Estimated by a model fitted to DFT

[estimated r²SCAN+rVV10] Sm(0001) on InS(101) (remark: this method failed a lab check: work of separation): interfacial work of separation = 2.29 J m⁻²
[estimated r²SCAN+rVV10] Fddd TiGe2(010) on P63/mmc La(0001): interfacial work of separation = 2.35 J m⁻²
[estimated r²SCAN+rVV10] Lu(10-10) on AgI(110) (remark: this method failed a lab check: work of separation): interfacial work of separation = 1.91 J m⁻²
[estimated r²SCAN+rVV10] C2/m Hf2Te(100) on P41212 TeO2(100) (remark: this method failed a lab check: work of separation): interfacial work of separation = 2.68 J m⁻²
[estimated r²SCAN+rVV10] Zr3AlN(001) on InP(110) (remark: this method failed a lab check: work of separation): interfacial work of separation = 2.2 J m⁻²
[estimated r²SCAN+rVV10] Fm-3m Al(111) on P63/m Sr3GaN3(0001) (remark: this method failed a lab check: work of separation): interfacial work of separation = 1.63 J m⁻²
[estimated r²SCAN+rVV10] YSb(100) on BaHBr(001) (remark: this method failed a lab check: work of separation): interfacial work of separation = 0.76 J m⁻²
[estimated r²SCAN+rVV10] P41212 TeO2(100) on P2/c ScTaO4(010): interfacial work of separation = 0.68 J m⁻²
[estimated r²SCAN+rVV10] P63/mmc Cd(0001) on Cmcm HfSi2(010): interfacial work of separation = 2.06 J m⁻²
[estimated r²SCAN+rVV10] TiB(001) on Cu(110): interfacial work of separation = 3.66 J m⁻²
[estimated r²SCAN+rVV10] LaNi2(100) on LiPb(11-20): interfacial work of separation = 1.61 J m⁻²
[estimated r²SCAN+rVV10] Nb2AlC(0001) on Sr2TiO4(110) (remark: this method failed a lab check: work of separation): interfacial work of separation = 1.85 J m⁻²
[estimated r²SCAN+rVV10] Mo(110) on LiZnP(110) (remark: this method failed a lab check: work of separation): interfacial work of separation = 2.59 J m⁻²
[estimated r²SCAN+rVV10] Ni2B(110) on Ti3Se4(10-10): interfacial work of separation = 2.24 J m⁻²
[estimated r²SCAN+rVV10] Fm-3m NdSe(100) on P-31c Ti6O(0001): interfacial work of separation = 2.22 J m⁻²
[estimated r²SCAN+rVV10] TaO2(110) on V3Sb(100): interfacial work of separation = 2.51 J m⁻²